formula; space group; case; functional; κ_L along c [W/mK]
BaPo(SO₄)₂; #69; at a temperature of 300 K; ML-r2SCAN+U; 1.04
SrCa(CO₃)₂; #11; at a temperature of 300 K; ML-r2SCAN; 1.59
NiSb₂O₆; #88; at a temperature of 300 K; ML-r2SCAN+U; 18.8
Sc6Mn4CdTe3S20; P-1; at 300 K; ML-r2SCAN; 1.40
Zn₇Ni₈CoO₁₆; #166; at a temperature of 300 K; ML-r2SCAN+U; 12.2
Cs₂O; #62; at a temperature of 300 K; ML-r2SCAN+rVV10; 0.65
BiCuP₂S₆; #2; at a temperature of 300 K; ML-r2SCAN+rVV10; 0.98
Ba₃V₂H₂O₅; #71; at a temperature of 300 K; ML-r2SCAN; 4.3
GaFeKO₆; #102; at a temperature of 300 K; ML-r2SCAN+U; 1.90
CaHgCd₂Se₄; #121; at a temperature of 300 K; ML-r2SCAN+rVV10; 0.69
AgCdInSe₃; #9; at a temperature of 300 K; ML-r2SCAN+rVV10; 0.70
Sr₂Bi₂O₂Te₃; #12; at a temperature of 300 K; ML-r2SCAN+rVV10; 0.97
AgGaTeS; #24; at a temperature of 300 K; ML-r2SCAN; 0.53
InZr₂SiN₅; #11; at a temperature of 300 K; ML-r2SCAN; 3.9
Fe₂Si₃O₈; #12; at a temperature of 300 K; ML-r2SCAN+U; 15.1
KCr5S8; C2/m; at 300 K; ML-r2SCAN; 2.29
K₃Y₂Lu₂V₃Cl₁₂O₁₁; #14; at a temperature of 300 K; ML-r2SCAN; 0.53
Ga₃Ni₁₀RhO₁₆; #119; at a temperature of 300 K; ML-r2SCAN+U; 25.4
Ag₂Ga₂Se₃S; #5; at a temperature of 300 K; ML-r2SCAN; 0.56
Cs₂Li₂GeTe₄; #2; at a temperature of 300 K; ML-r2SCAN; 0.45
Zn₃As₂S₈; #164; at a temperature of 300 K; ML-r2SCAN+rVV10; 0.96
Er₃AlS₆; #36; at a temperature of 300 K; ML-r2SCAN; 3.7
Al₂VTe₂O₂; #113; at a temperature of 300 K; ML-r2SCAN+U; 2.78
UPa₃W₄O₁₂; #24; at a temperature of 300 K; ML-r2SCAN+U; 5.3
CsMgCl₃; #194; at a temperature of 300 K; ML-r2SCAN+U+rVV10; 3.51
Cs7TlZn4Se7S; Ibam; at 300 K; ML-r2SCAN+rVV10; 0.41
Ba₂HfO₄; #139; at a temperature of 300 K; ML-r2SCAN; 3.7
Ba₃Al₂As₄; #15; at a temperature of 300 K; ML-r2SCAN+rVV10; 1.42
FeB₂S₄; #121; at a temperature of 300 K; ML-r2SCAN; 25.0
AgBe₂GaSe₄; #6; at a temperature of 300 K; ML-r2SCAN; 1.82
PaI₄Cl; #87; at a temperature of 300 K; ML-r2SCAN+rVV10; 0.70
CrBiC₂N₂O₄; #9; at a temperature of 300 K; ML-r2SCAN+U; 2.31